Estimated by a model fitted to DFT

We ran ML-DFT-HSE06 on Li on Hf's site next to Y on Hf's site in HfO2 (space group Pca21) and found that its binding energy (E_F = E_v + E_g/2, positive means attraction) is -0.34 eV.